TlRhO4H2 (space group Pc) | ML-r2SCAN+rVV10 | predicted band gap: 0.63 eV
Mg2SnSe4 (space group P4122) | ML-r2SCAN+rVV10 | electron effective mass: 0.29 m_e
BaSi2-type barium digermanide, As incorporated on the Ge sublattice, in the growth that favours it most | ML-r2SCAN with HSE06 band edges (remark: further charges may be stable) | formation energy with Fermi level in mid gap: 0.45 eV
barium bismuth oxyborate (BaBiBO4) (space group P21/m), V_Bi migration, ion charge: 3, path: the easiest | ML-HSE06 on a learned potential's paths | migration barrier: 1.45 eV
amorphous Ge45Si5Te9S41 | ML-r2SCAN+D3 (remark: a learned potential made the glass) | formation energy: -0.17 eV/atom
crystalline YScN2/a-HfO2 gate stack | ML-r²SCAN (remark: a learned potential made the glass) | unrelaxed work of separation: 2.33 J/m²
Zn2CdBeSi8 (space group C2) | ML-r2SCAN+rVV10 | bulk modulus: 86 GPa
GaPtPdBa (space group R3m) | ML-r²SCAN | shear modulus: 23.6 GPa
Ba2Nb4ZnSi4 (space group R-3) | ML-r²SCAN | bulk modulus: 73 GPa
LaCu2Sn2 (space group C2/m), (20-1) surface | ML-r2SCAN+rVV10 | surface energy: 1.05 J/m2
Ru3Mg/a-Al2O3 gate stack, interfacial oxygen 7 nm⁻² | ML-r²SCAN (remark: a learned potential made the glass) | unrelaxed work of separation: 2.82 J/m²
CuAu(101)/YOF(0001) (rhombohedral oxyfluoride structure) | ML-r2SCAN+rVV10 with HSE06 band edges | electron barrier: 3.59 eV
Zn5Ag2Y (space group Immm) | ML-r²SCAN | plasma frequency: 5.96 eV
Sc5FrSe8(023) surface (space group C2/m) | ML-r2SCAN+rVV10 | surface energy: 0.56 J/m2
β-In0.25Ga1.75O3/β-Al0.75Ga1.25O3 on β-Al0.5Ga1.5O3(001) | an ML model of a dielectric-dependent hybrid with spin–orbit coupling (remark: this method failed a lab check) | hole barrier from the first layer into the second: 0.09 eV
SrSe4Br6 (space group P-1), temperature: 300 | ML-r2SCAN+rVV10 | mean lattice thermal conductivity with one isotope of each element at 300 K by the Boltzmann equation in r2SCAN: 0.39 W/(m K)
Ti(0001)/Ca-terminated CaSnO3(010) (orthorhombic perovskite structure) | ML-r2SCAN+rVV10 with HSE06 band edges | electron barrier: -0.02 eV
Nb3Ta7 (space group P21/m) | ML-r²SCAN | plasma frequency: 6.61 eV
Tm2Sc14Si12Ir3 (space group Cmmm) | ML-r²SCAN | bulk modulus: 110 GPa
Zr15AlZn13Ga3 (space group P2/c) | ML-LDA | predicted band gap: 0.00 eV
Mg2YSr4NaS8 (space group P21) | ML-DD-r2SCANH with spin-orbit coupling | predicted band gap: 4.29 eV
amorphous 25.5In2O3·20.4Ga2O3·33.6ZnO·20.4SnO2 | ML-r2SCAN+rVV10 (remark: a learned potential made the glass) | density: 6.18 g/cm³
amorphous Si53Al43Y4 oxynitride with 46% N | ML-r2SCAN+rVV10 (remark: a learned potential made the glass) | Young's modulus: 171 GPa
Ca4PNSe (space group I4mm), at 300 K | ML-r²SCAN | isotopically pure lattice thermal conductivity: 2.17 W/(m K)